Task: estimate the ML-HSE06 + SOC result for a Ga0.25In0.75P/Ga0.75Al0.25As heterostructure, pseudomorphic on Ge(110) (remark: this method failed a lab check).
Answer: hole barrier from the first layer into the second -0.19 eV